Machine-learning estimates, not calculations

ML-r2SCAN+rVV10 gives rhombohedral NaYS2(10-14) with a tetragonal Sr4As2O(001) overlayer a work of separation per unit area of 0.65 J/m^2. ML-r2SCAN+rVV10 gives Pa-3 PdAs2(100) on P-3m1 Ag2F(10-10) a work of separation per unit area of 1.22 J/m^2. ML-r2SCAN+rVV10 predicts that hexagonal TaSi2(0001) with a L12 Ni3Si(111) overlayer has a work of separation per unit area of 4.98 J/m^2. ML-r2SCAN+rVV10 predicts that orthorhombic SrBi2Ta2O9(100) with a cubic HfW2(100) overlayer (remark: this method failed a lab check: work of separation) has a work of separation per unit area of 4.74 J/m^2.